| Compound | Symmetry | Method | Remark | Result |
|---|---|---|---|---|
| orthorhombic NaBr(130) surface | Cmcm | an ML model of the study of adsorption in HSE06 (starting from r²SCAN+rVV10's structures) | - | adsorption energy of CO by HSE06 -0.07 eV |
| Ibam Ba2ZnBi2(010) on top of P4mm BaTiO3(100) | - | ML-r²SCAN+rVV10 | this method failed a lab check | work of separation 1.09 J/m² |
| bilayer HfTe | - | ML-r²SCAN+rVV10 | this method failed a lab check | work of separation 0.505 J/m² |
| orthorhombic LiCr2O5 | Cmcm | ML-PBEsol+U | - | static permittivity 10.5 |